A fitted model's guesses for known or invented materials (not calculations)

Calculations on Fe₂HoSiO in Cmcm with ML-DFT-r2SCAN (remark: 4f moments left out) yield a lead of parallel spins over the best other order of -69 meV per magnetic atom.

With ML-r2SCAN+rVV10, we obtain for TaAt₃ in P6₃/mcm an electron mass (in the ab plane) of 2.30 m_e.